| Formula | Symmetry | Theory | g(EF) [per eV per atom] |
|---|---|---|---|
| V2PdSn | C2221, orthorhombic | ML-r2SCAN | 0.55 |
| EuCo2Si2 | P-3m1 | ML-r2SCAN | 0.67 |
| HfSi2Sn2 | P4/mbm, tetragonal | ML-r2SCAN | 0.38 |
| CeCu2Al2 | I4/mmm, tetragonal | ML-r2SCAN | 0.7 |